Compound  Space group  Functional  Predicted band gap [eV]
YIn2Al  P4/mmm  ML-DFT (r2SCAN)  0.0
TiV$_{2}$O$_{7}$  C2/c  ML-r2SCAN+rVV10  2.2